# A fitted model's guesses for real and hypothetical materials (not first-principles results)

We ran ML-r2SCAN meta-GGA on Mn3Rh20B6 (Fm-3m) and found that its elastic shear modulus is 98 GPa.

We ran ML-r2SCAN meta-GGA on amorphous Al63Mo16Si11B10 (remark: a learned potential made the glass) and found that its mass density ρ_m is 4.24 g cm⁻³.